Estimates for ideal, clean interfaces

With surrogate r2SCAN+rVV10, we obtain for Cmcm VB(001) on R3m KNO3(11-20) (remark: this method failed a lab check: work of separation) a work per unit area to separate the interface into two free surfaces of 1.3 J/m2. Calculations on NiB(010) (Cmcm)/BaF2(110) (Fm-3m) with surrogate r2SCAN+rVV10 (remark: this method failed a lab check: work of separation) yield a work per unit area to separate the interface into two free surfaces of 0.5 J/m2. Calculations on Pm-3m PrMg(111) on Fd-3m MgCu2(111) with surrogate r2SCAN+rVV10 yield a work per unit area to separate the interface into two free surfaces of 2.3 J/m2. With surrogate r2SCAN+rVV10, we obtain for TiSe(10-10) (P63/mmc)/V(100) (Im-3m) a work per unit area to separate the interface into two free surfaces of 2.9 J/m2.